Within ML-r²SCAN, monoclinic Sr₂CdUO₆ (space group No. 14) (temperature: 300 K) is found to have an isotopically pure lattice thermal conductivity of 2.58 W/(m K).
tetragonal Rb₂Ba₂Sn₂Mg₃Ge₄S₁₆ (space group No. 122) was studied in ML-r²SCAN, where its mean lattice thermal conductivity with one isotope of each element at 300 K by the Boltzmann equation in r2SCAN equals 0.48 W/(m K).
monoclinic Ti₂GeAs₃N₉ (space group No. 4) (temperature: 300 K) was studied in ML-r²SCAN, where its isotopically pure lattice thermal conductivity equals 12.7 W/(m K).
Within ML-r²SCAN+U+rVV10, triclinic ZrTiCSeBr₁₂ (space group No. 2) (temperature: 300 K) is found to have an isotopically pure lattice thermal conductivity of 0.39 W/(m K).
orthorhombic Li₂SiS₃ (space group No. 36) (temperature: 300 K) was studied in ML-r²SCAN, where its isotopically pure lattice thermal conductivity equals 6.6 W/(m K).
Within ML-r²SCAN, monoclinic Li₂In₃BiTeS₈ (space group No. 13) is found to have a mean lattice thermal conductivity with one isotope of each element at 300 K by the Boltzmann equation in r2SCAN of 1.26 W/(m K).
Within ML-r²SCAN, monoclinic YAlGeO₅ (space group No. 15) (temperature: 300 K) is found to have an isotopically pure lattice thermal conductivity of 7.5 W/(m K).
monoclinic MgScTiBiO₆ (space group No. 14) was studied in ML-r²SCAN, where its mean lattice thermal conductivity with one isotope of each element at 300 K by the Boltzmann equation in r2SCAN equals 3.09 W/(m K).
tetragonal Ca₃Sn₄GeF₂₄ (space group No. 119) (temperature: 300 K) was studied in ML-r²SCAN, where its isotopically pure lattice thermal conductivity equals 0.86 W/(m K).
Within ML-r²SCAN+rVV10, monoclinic Ba(N₃)Cl (space group No. 11) (temperature: 300) is found to have a mean lattice thermal conductivity with one isotope of each element at 300 K by the Boltzmann equation in r2SCAN of 2.01 W/(m K).
orthorhombic AlNbO₄ (space group No. 65) (temperature: 300 K) was studied in ML-r²SCAN, where its isotopically pure lattice thermal conductivity equals 13.1 W/(m K).
Within ML-r²SCAN+rVV10, monoclinic ordered NaIn₀.₅Al₀.₅Si₂ (space group No. 9) (temperature: 300) is found to have a mean lattice thermal conductivity with one isotope of each element at 300 K by the Boltzmann equation in r2SCAN of 1.81 W/(m K).
orthorhombic Ca₇MgSi₄S₁₆ (space group No. 62) was studied in ML-r²SCAN, where its mean lattice thermal conductivity with one isotope of each element at 300 K by the Boltzmann equation in r2SCAN equals 1.06 W/(m K).
hexagonal In₂Ga₃S₆As (space group No. 186) (temperature: 300) was studied in ML-r²SCAN, where its mean lattice thermal conductivity with one isotope of each element at 300 K by the Boltzmann equation in r2SCAN equals 6.6 W/(m K).
CaGaF5 (space group C2/c) (at 300 K) was studied in ML-r²SCAN+U, where its isotopically pure lattice thermal conductivity equals 2.81 W/(m K).
Within ML-r²SCAN, CsKSm3NbAg4S10 (space group P4mm) (temperature: 300) is found to have a mean lattice thermal conductivity with one isotope of each element at 300 K by the Boltzmann equation in r2SCAN of 0.82 W/(m K).
Within ML-r²SCAN, FeAl31O48 (space group R3) (at 300 K) is found to have an isotopically pure lattice thermal conductivity of 20.6 W/(m K).
Within ML-r²SCAN, orthorhombic AlSi₂P₆Rh (space group No. 33) (temperature: 300) is found to have a mean lattice thermal conductivity with one isotope of each element at 300 K by the Boltzmann equation in r2SCAN of 21.9 W/(m K).
triclinic Ho₂AlPS₂ (space group No. 2) was studied in ML-r²SCAN, where its mean lattice thermal conductivity with one isotope of each element at 300 K by the Boltzmann equation in r2SCAN equals 4.9 W/(m K).
Within ML-r²SCAN+rVV10, tetragonal ordered Mg₀.₅Zn₀.₂₅Cd₀.₂₅Te (space group No. 121) (temperature: 300 K) is found to have an isotopically pure lattice thermal conductivity of 6.3 W/(m K).
monoclinic CaZn₂F₆ (space group No. 14) (temperature: 300 K) was studied in ML-r²SCAN, where its isotopically pure lattice thermal conductivity equals 2.40 W/(m K).
Within ML-r²SCAN, monoclinic TmLiO₂ (space group No. 4) is found to have a mean lattice thermal conductivity with one isotope of each element at 300 K by the Boltzmann equation in r2SCAN of 5.9 W/(m K).
Within ML-r²SCAN, tetragonal GaAuInAlTe₄ (space group No. 82) (temperature: 300) is found to have a mean lattice thermal conductivity with one isotope of each element at 300 K by the Boltzmann equation in r2SCAN of 0.51 W/(m K).
Hf6Al14Fe2S21O14 (space group Cm) was studied in ML-r²SCAN+rVV10, where its mean lattice thermal conductivity with one isotope of each element at 300 K by the Boltzmann equation in r2SCAN equals 4.9 W/(m K).